# Values estimated by a neural network for real and hypothetical materials (not first-principles results)

Calculations on a platinum atom occupying a selenium lattice site (PtSe) in monoclinic Cu2InGaTe2Se2 [C2] with ML-HSE06 (remark: further charges may be stable) yield a (0/-) thermodynamic transition level above the valence band edge of 0.5 eV. Calculations on Ho on Ge's site in GeS2 [P42/nmc] with ML-r2SCAN+rVV10 with HSE06 band edges (remark: further charges may be stable; 4f levels left out) yield a (0/-) thermodynamic transition level above the valence band edge of 0.7 eV. Calculations on a barium vacancy defect (VBa) in tetragonal BaHgAsF [P4/nmm] with ML-r2SCAN with HSE06 band edges (remark: further charges may be stable) yield a (0/-) thermodynamic transition level above the valence band edge of 0.0 eV. Calculations on a lithium atom occupying a strontium lattice site (LiSr) in monoclinic Sr3B2S6 [C2/c] with ML-r2SCAN with HSE06 band edges (remark: further charges may be stable) yield a (0/-) thermodynamic transition level above the valence band edge of 0.8 eV.